Learned estimates of DFT results for known or invented materials.

PdNi4Sr2As3 (P-4m2) | ML-r²SCAN | ε″ (interband, 1.5 eV): 17
Au4Pb2Co3Zn6Ti9 (R-3m) | ML-r²SCAN | ε″ (interband, 1.5 eV): 29
SnGaGeP16 (C2/m) | ML-r2SCAN+rVV10 | ε″ (interband, 1.5 eV): 7
Sn2GaO3 (I4/mmm) | ML-r2SCAN+rVV10 | ε″ (interband, 1.5 eV): 4.8
Ni6SbTe3S2 (Immm) | ML-r2SCAN+rVV10 | ε″ (interband, 1.5 eV): 22
Ge2Zn2Sn (Cmmm) | ML-r²SCAN | ε″ (interband, 1.5 eV): 33
Zn3Ag2Al (Cmmm) | ML-r²SCAN | ε″ (interband, 1.5 eV): 30
GaPtNi4 (C2/m) | ML-r²SCAN | ε″ (interband, 1.5 eV): 28
La2PIr4Ga3 (P-4m2) | ML-r²SCAN | ε″ (interband, 1.5 eV): 24
Ti20Se19 (P1) | ML-r²SCAN | ε″ (interband, 1.5 eV): 21
Pd16Bi3Ni9Sc4 (P6mm) | ML-r²SCAN | ε″ (interband, 1.5 eV): 30
Au7Zn17Zr2Mg (Pnma) | ML-r²SCAN | ε″ (interband, 1.5 eV): 33
Y2NiIr3Ga4 (P-4m2) | ML-r²SCAN | ε″ (interband, 1.5 eV): 23
Ti4ScP5 (R-3m) | ML-r²SCAN | ε″ (interband, 1.5 eV): 13
Nb4GeB2As (P4/mmm) | ML-r²SCAN | ε″ (interband, 1.5 eV): 24
Y2Cu4ZnAl (P-3m1) | ML-r²SCAN | ε″ (interband, 1.5 eV): 13
Sc3La5 (Cmmm) | ML-r²SCAN | ε″ (interband, 1.5 eV): 30
Sc7Co2O2 (Imm2) | ML-r²SCAN | ε″ (interband, 1.5 eV): 21
Fe5In2Sn (I4/mmm) | ML-r²SCAN | ε″ (interband, 1.5 eV): 24
BaZr7Co3SiAgPt2 (I4mm) | ML-r²SCAN | ε″ (interband, 1.5 eV): 25
Au3PdLa (P21/m) | ML-r²SCAN | ε″ (interband, 1.5 eV): 20
NiLuSi (P63/mmc) | ML-r²SCAN | ε″ (interband, 1.5 eV): 19
UTaMn2Co4Ni4 (F-43m) | ML-r²SCAN | ε″ (interband, 1.5 eV): 34
AlNi2Y (Fm-3m) | ML-r²SCAN | ε″ (interband, 1.5 eV): 16